Note: every value here is a machine-learned estimate of the named method's result; none was calculated or measured. Some random noise has been added.

For the Co-In pair (CoSr–InSr) in antiferrodistortive SrTiO3, ML-predicted HSE06 gives the association energy (> 0 is attractive) for neutral defects as 0.57 eV.
Using ML-predicted HSE06, we find that the E_b for neutral defects (energy cost of separating the pair) for a pair made of Na at the Y position and H at the O position (NaY–HO) in cubic yttrium(III) oxide is 2.29 eV.
In the case of a vacancy of Se next to Sn on W's site in 2H-WSe2 (P63/mmc), the complex binding energy (neutral defects, energy released on pairing) from ML-predicted HSE06 is 1.30 eV.
Based on ML-predicted HSE06, the binding energy E_b (neutral defects, energy cost of separating the pair) for a vacancy of Zr next to Al on Hf's site in HfZrO4 (Pc, an ordered alloy) is estimated at about 0.62 eV.
According to ML-predicted HSE06, the E_b (neutral pair from neutral constituents, energy cost of separating the pair) for the complex formed by an interstitial hafnium atom and an interstitial titanium atom in GaP equals 1.26 eV.
The entry for B on W's site next to Sb on S's site in 2H-WS2 (P63/mmc) records the ML-predicted HSE06 pairing energy (neutral pair from neutral constituents, positive if bound) as 1.04 eV.
For the Ga–Zn complex (Ga$_{\mathrm{Cu}}$–Zn$_{\mathrm{i}}$) in cuprite (Cu$_2$O), ML-predicted HSE06 gives the E$_b$ (energy released on pairing) for neutral pair from neutral constituents as 2.10 eV.
Using ML-predicted HSE06, we find that the complex binding energy (positive if bound) for neutral pair from neutral constituents for the Ta_Ga–Zn_i pair in GaSb is 2.2 eV.
For a nearest-neighbor Sb_N–Sr_Ga pair in wurtzite GaN (P6_3mc), the E_bind (isolated defects minus complex) for neutral defects at the ML-predicted HSE06 level of theory is 0.2 eV.
Our ML-predicted HSE06 estimate of the binding energy (neutral pair from neutral constituents, energy released on pairing) for Ge on In's site next to Ti on In's site in bixbyite In2O3 (Ia-3) is 0.0 eV.
Our ML-predicted HSE06 estimate of the complex binding energy (neutral defects, positive if bound) for Na on Si's site next to interstitial H in HfSiO4 (I41/amd) is 6.3 eV.
When a vacancy of Zn next to P on Zn's site in zinc-blende ZnS (F-43m) is treated with ML-predicted HSE06, the pairing energy for neutral pair from neutral constituents (energy cost of separating the pair) is about 4.64 eV.
With exchange and correlation described by ML-predicted HSE06, the E_bind (> 0 is attractive) for neutral defects for the lithium-vacancy pair (Li_{Ga}–V_{P}) in 3C-GaP is 3.4 eV.
Note on substitutional Ag on the Ga site neighboring substitutional Se on the As site in GaAs: pair binding energy for neutral defects (> 0 is attractive) with ML-predicted HSE06 is about 1.7 eV.
